Surrogate-model predictions (not first-principles results).

ML-HSE06 gives tetragonal Na2Rb4Te3P2O6 in P42/nmc, No. 137 an estimated band gap of 2.80 eV.
ML-HSE06 predicts that Rb2PoScCl6 in Fm-3m has an estimated band gap of 2.10 eV.
ML-HSE06 predicts that monoclinic CaPO3 in P21/c, No. 14 has an estimated band gap of 6.85 eV.
ML-HSE06 predicts that orthorhombic Cu4Mg3CaCl12F4 in Fmm2, No. 42 has an estimated band gap of 2.98 eV.
ML-HSE06 gives triclinic Al6PuNpBr2 in P-1, No. 2 an estimated band gap of 0.00 eV.
ML-HSE06 gives VPd12Al3 in P4/mmm an estimated band gap of 0.00 eV.
ML-HSE06 predicts that Mg7FeV8O16 in P-1 has an estimated band gap of 2.65 eV.
ML-HSE06 predicts that tetragonal WBiCaLiO6 in P42/nnm, No. 134 has an estimated band gap of 3.66 eV.
ML-HSE06 predicts that orthorhombic Au3PdY4 in Pmm2, No. 25 has an estimated band gap of 0.00 eV.
an ML model of an optimally tuned hybrid with spin-orbit coupling predicts that monoclinic SbAs3Se6 in P21/m, No. 11 has an estimated band gap of 0.90 eV.
ML-HSE06 gives Li2SrThSb2W3O18 in P1 an estimated band gap of 4.42 eV.
ML-G0W0 with spin-orbit coupling predicts that orthorhombic HgMg2S2Se in Cmc21, No. 36 has an estimated band gap of 3.15 eV.